Surrogate-model predictions

compound  theory  remark  work of separation [J/m²]
cubic BaSe(100)/tetragonal HgCdTe2(100) [zincblende (110)] interface  ML-predicted r2SCAN+rVV10  -  0.33
W(110)/Al2O3(100) (β-gallia structure) stack  ML-predicted r2SCAN+rVV10  this method failed a lab check: a work of adhesion's change between two substrates  0.78
monoclinic ZnAs2(100)/tetragonal BaSrTi2O6(110) [perovskite (100)] interface  ML-predicted r2SCAN+rVV10  -  0.6
β-Mo2N(001)/CsCl-type SmRh(100) interface  ML-predicted r2SCAN+rVV10  -  3.79